These calculated values have been blurred a little, so none is exact

* diamond cubic Si (space group Fd-3m), In on Si's site next to Te on Si's site: approximate DFT-HSE06 pairing energy (neutral defects, positive = bound) 2.76 eV
* monoclinic hafnia, tungsten–sulfur defect pair (W_Hf–S_O): approximate DFT-HSE06 (remark: a level of S_O–W_Hf may be missing) pairing energy (S_O[2+] + W_Hf[2+] → (S_O-W_Hf)[4+], positive = bound) -0.8 eV
* α-aluminum oxide (space group R-3c), zinc–calcium defect pair (Zn_Al–Ca_Al): approximate DFT-HSE06 pairing energy (Ca_Al[-] + Zn_Al[0] → (Ca_Al-Zn_Al)[-], positive = bound) 0.44 eV
* 4H-silicon carbide, vacancy–arsenic defect pair (Vac_Si–As_Si): approximate DFT-HSE06 (remark: As_Si–v_Si(+1) can rearrange into a lower defect; As_Si–v_Si can rearrange into a lower defect; v_Si can rearrange into a lower defect) pairing energy (As_Si[+] + Vac_Si[0] → (As_Si-Vac_Si)[+], positive = bound) -0.05 eV
* wurtzite GaN (space group P63mc), Mg on Ga's site next to Si on Ga's site: approximate DFT-HSE06 pairing energy (Mg_Ga[-] + Si_Ga[+] → (Mg_Ga-Si_Ga)[0], positive = bound) 0.36 eV
* monoclinic zirconium dioxide (space group P2₁/c), lanthanum–hafnium defect pair (La_Zr–Hf_Zr): approximate DFT-HSE06 pairing energy (Hf_Zr[0] + La_Zr[0] → (Hf_Zr-La_Zr)[0], positive = bound) 0.17 eV